Please note that all values here are machine-learned estimates of the indicated method's results, not actual calculations or measurements. Some random noise has been added.

Next is one Ru atom in an interstitial position paired with substitutional Ru on the Si site at nearest-neighbour distance in Si, where ML-HSE06 puts the defect-pair binding energy (all species neutral, positive for attraction) at 1.67 eV.
Q: What is the ML-HSE06 complex binding energy (sum of the two neutral formation energies minus that of the neutral pair) for the W interstitial next to an interstitial Al atom in Cu2O? A: about 2.49 eV.
Next is BN (F-43m) with substitutional Mo on the B site sitting right next to the Br_N substitutional defect, where ML-HSE06 puts the neutral complex binding energy at -0.30 eV.
According to ML-HSE06, the pair binding energy (energy of the isolated neutral defects minus that of the neutral pair) for a single Bi atom replacing O and C occupying one O site side by side in fluorite CeO2 equals about 1.5 eV.
For the energy of segregation (dopant at the optimal interface site minus dopant in the semiconductor) for B on a host lattice site located at the Si(110)/Mo2C (ζ-Fe2N type) boundary (remark: an idealized interface), the ML-r2SCAN value is -0.48 eV.
The binding energy (energy released when two neutral defects form a neutral pair) for crystalline InGaZnO4, with Ga and Zn ordered in rows with an extra H atom between lattice sites sitting right next to the Fe interstitial, according to ML-HSE06, is about 0.43 eV.
ML-HSE06 predicts the defect-pair binding energy (all species neutral, positive for attraction) for a vacant Te site as a nearest neighbour of a vacant Te site in CdTe to be 1.32 eV.
Result for the Mo interstitial at an interface site in the Er5Si3/Ge(111) stack (remark: an idealized interface), ML-r2SCAN level, dopant segregation energy (positive if the dopant prefers the semiconductor interior to every interface site): -3.52 eV.
Q: What is the ML-r2SCAN bulk-to-interface transfer energy (dopant energy at the best interface site minus that in the semiconductor) for the Ga-on-Ge substitution placed at the Nb3Ge (A15)-on-Ge(110) interface (remark: an idealized interface)? A: -0.84 eV.
Question: For Pt(111) bonded to lithium niobate-type LiNbO3(11-20) with an amount of H equivalent to 2/3 ML in between (remark: this method failed a lab check: a work of adhesion's change between two substrates), what is the relaxed separation energy per unit area in ML-r2SCAN+rVV10? Answer: 0.6 J/m2.
Estimated interfacial segregation energy (energy at the preferred interface site, taking the semiconductor interior as zero) for the As-on-Ge substitution at the boundary between Ge(001) and a film of La (remark: an idealized interface) (ML-r2SCAN): -2.89 eV.
With ML-HSE06, the sequential binding energy (energy with which the preformed neutral cluster holds one further neutral interstitial) for an interstitial Zn atom trapped by the dopant-decorated vacancy N3V in germanium is 2.9 eV.
